Estimated by a model fitted to DFT

compound, symmetry, system, theory, remark, result
zinc-blende SiGe, -, "As occupying one Si site adjacent to a single Cd atom replacing Si, an ordered alloy", surrogate HSE06, shallow levels aren't counted, depth of the 0/-1 level below the CBM 0.82 eV
monoclinic HfO2, P21/c, Sr on Hf's site next to interstitial K, surrogate HSE06, shallow levels aren't counted, +1/-1 thermodynamic level below the CBM 4.63 eV
diamond cubic silicon, Fd-3m, complex formed by a lattice vacancy and interstitial vanadium, ML-hybrid DFT (HSE06), shallow levels aren't counted, (0/-) CTL below the CBM 0.38 eV
β-Ga2O3, -, Na on Ga's site next to O on Ga's site, ML-HSE06, shallow levels aren't counted, distance of the +1/0 level below the conduction band 3.21 eV
bixbyite In2O3, Ia-3, nearest-neighbor pair of nitrogen at an oxygen site and calcium in place of one indium atom, ML-predicted HSE06, shallow levels aren't counted, CBM-referenced depth of ε(+4/+3) 1.71 eV
zinc-blende GaAs, F-43m, O_As substitution next to tungsten on the gallium site, ML-HSE06, shallow levels aren't counted, CBM-referenced depth of ε(+1/0) 0.61 eV
diamond-cubic Ge, Fd-3m, Mg-on-Ge substitution with a single Ag atom replacing Ge as its nearest neighbour, surrogate HSE06, shallow levels aren't counted, -2/-3 thermodynamic level below the CBM 0.03 eV
tetragonal SrTiO3, -, nearest-neighbour pair of one Y atom in place of a host Ti atom and the O-on-Sr substitution, estimated HSE06, shallow levels aren't counted, transition level below conduction band (-2/-3) 0.81 eV
fluorite CeO2, -, nearest-neighbour pair of a single Zn atom replacing Ce and Ta occupying one Ce site, surrogate HSE06, shallow levels aren't counted, charge transition level (+3/+2) below the conduction band minimum 3.16 eV
4H-SiC, -, complex of B replacing a C atom and a H atom occupying a C site, surrogate HSE06, shallow levels aren't counted, 0/-1 transition level relative to the CBM (downward) 1.79 eV
sapphire (Al2O3), -, Cl_O-Cu_i pair, ML-predicted HSE06, shallow levels aren't counted, +4/+3 transition level relative to the CBM (downward) 7.6 eV
hexagonal La2O3, -, Se replacing an O atom paired with a vacant La site, estimated HSE06, shallow levels aren't counted, depth of the +5/+3 level below the CBM 4.41 eV